Within ML-r2SCAN with HSE06 band edges, C incorporated on the N sublattice in monoclinic NbMg2N3 (C2/c) (growth conditions most conducive to defect formation) (remark: further charges may be stable) is found to have an E_f(q = +1, EF = E_VBM) of 2.06 eV.
Within ML-r2SCAN with HSE06 band edges, N incorporated on the O sublattice in Lu3Ga5O12 garnet (growth conditions most conducive to defect formation) (remark: further charges may be stable) is found to have an E_f(q = +1, EF = E_VBM) of 1.11 eV.
Within ML-r2SCAN+rVV10 with HSE06 band edges, H in an interstitial position in tetragonal CdCu2SiTe4 (I-42m) (growth conditions most conducive to defect formation) (remark: further charges may be stable) is found to have an E_f(q = +1, EF = E_VBM) of 1.41 eV.
Ga on Sn's site in SnB4O7 (Pmn21) (in the growth that favours it most) was studied in ML-r2SCAN with HSE06 band edges (remark: further charges may be stable), where its E_f(q = +1, EF = E_VBM) equals -0.18 eV.
Within ML-r2SCAN with HSE06 band edges, Mg incorporated on the Sc sublattice in tetragonal ZrScYO5 (P4mm) (growth conditions most conducive to defect formation) (remark: further charges may be stable) is found to have an E_f(q = +1, EF = E_VBM) of 1.02 eV.
Sb vacancy in K3Ag3Sb2 (R-3m) (in the growth that favours it most) was studied in ML-r2SCAN+rVV10 with HSE06 band edges (remark: further charges may be stable), where its E_f(q = +1, EF = E_VBM) equals 0.81 eV.
Zr incorporated on the Ga sublattice in tetragonal GaOF (P4/nmm) (growth conditions most conducive to defect formation) was studied in ML-r2SCAN with HSE06 band edges (remark: further charges may be stable), where its E_f(q = +1, EF = E_VBM) equals -2.61 eV.
Within ML-r2SCAN with HSE06 band edges, Rh on O's site in Mg6GeO8 (Fm-3m) (in the growth that favours it most) (remark: further charges may be stable) is found to have an E_f(q = +1, EF = E_VBM) of 1.88 eV.